Estimates, from a fitted model

Each compound, then its ML-estimated linear thermal expansivity [10⁻⁶/K]
YAl2.88Si0.12: 14.7
Zr3SiZn2O10: 6.9
ZrSiGe2O8: 3.1
SrLiInF6 (P-31c): 17.5
Li8N2S: 22.6
Ag2TaP2Sb: 11.5
GaW2N5: 5.7
Cu7Sb2N9Pt2: 8.8
Ta15SnTe9: 10.0
YC0.7Si0.3O3F: 9.0
Mn2VPS7: 12.1
Ba2Al4H2Se9: 14.8
Ir0.67SO: 7.1
cubic Ir0.21Ga0.79 (Fm-3m): 13.0
TiTeF6: 18.6
trigonal SrFeVO5 (P3121): 8.8
Mg2Al3Rh: 14.2
VRbTiO5: 10.7
Ag2Ga2SeTe3: 8.1
Yb0.3Hf1.6Co2.4Sb12: 12.4
Ba2LiGaGe2: 17.0
Ge3(SbO3)4: 8.4
K6ZnO4: 25.7
Na4ZrO4: 19.1